Estimated by a model fitted to DFT

Mo3Al2C(100) (P4_132) on a Ba2ZrO4(001) (I4/mmm) substrate by estimated r2SCAN+rVV10 (remark: this method failed a lab check: work of separation) -> work of separation 1.51 J/m²
Mo2C(010) (Pbcn) on a FeRh(110) (Pm-3m) substrate by estimated r2SCAN+rVV10 -> work of separation 4.02 J/m²
YMg(111) (Pm-3m) on a Li2Te(111) (Fm-3m) substrate by estimated r2SCAN+rVV10 (remark: this method failed a lab check: work of separation) -> work of separation 0.93 J/m²
Ag(100) (Fm-3m) on a LaPd3(100) (Pm-3m) substrate by estimated r2SCAN+rVV10 -> work of separation 3.19 J/m²